Rb2LaYSb4O10 (P-1) by ML-r2SCAN+rVV10 => formation energy from the elements -2.22 eV per atom